Estimates, from a fitted model

# ML-estimated highest Γ-point phonon frequency [cm-1]; ML-estimated melting temperature [K]; ML-estimated thermal conductivity [W/m·K]; ML-estimated volume per atom [Å³]
Si<sub>0.2844</sub>C<sub>0.6636</sub>Fe<sub>0.064</sub>O<sub>2</sub>H<sub>0.018</sub> 1900 765 5.1 13.30
YN<sub>12</sub> 2503 479 2.8 15.70
HoAuO (No. 183) 428 2015 6.5 16.89
TaCAu 768 2149 20 13.94
IrNbLu<sub>4</sub>Eu<sub>2</sub>Se<sub>12</sub> 255 1599 0.9 24.3
RbAsH6 2033 394 1.6 14.98
FeCr<sub>2</sub>ZnS<sub>5</sub> 396 1545 2.5 17.86
GaAs0.55P0.45 364 1459 19 21.5